Surrogate-model predictions for real and hypothetical materials

Calculations on a-La₂₆.₆Hf₈.₁Ba₂.₃Si₁.₅O₆₁.₅ with ML-r²SCAN (remark: a learned potential made the glass) yield a static dielectric constant of 23.
Calculations on a-Mg–Ti–O–N (37.2 at.% Mg, 14.4 at.% Ti, 13.1 at.% O and 35.3 at.% N) with ML-r²SCAN (remark: a learned potential made the glass) yield a static dielectric constant of 16.
Calculations on amorphous In38S62 with ML-r²SCAN (remark: a learned potential made the glass) yield a static dielectric constant of 16.
Calculations on a-Si₁₈.₃B₁₁.₃Ti₅.₆O₆₄.₈ with ML-r²SCAN (remark: a learned potential made the glass) yield a static dielectric constant of 4.7.
With ML-r²SCAN, we obtain for a-Al₂₇Zn₇Na₅.₂B₄.₃O₅₆.₅ (remark: a learned potential made the glass) a static dielectric constant of 8.
With ML-r²SCAN, we obtain for a-Bi₂₄.₄Ba₁₀.₁Y₇.₆O₅₈ (remark: a learned potential made the glass) a static dielectric constant of 18.
With ML-r²SCAN, we obtain for amorphous Si48B29Sr13Al10 oxide (remark: a learned potential made the glass) a static dielectric constant of 5.4.
With ML-r²SCAN, we obtain for amorphous Ge38As19S43 (remark: a learned potential made the glass) a static dielectric constant of 14.